Estimates for ideal, clean interfaces

Calculations on ScRh3 (100) [Pm-3m] on VTc (100) [Pm-3m] with ML-r2SCAN+rVV10 yield a work of separation of 5.75 J/m². Calculations on P-6m2 NbN(10-10) on F-43m InAs(110) with ML-r2SCAN+rVV10 (remark: this method failed a lab check: work of separation) yield a work of separation of 0.69 J/m².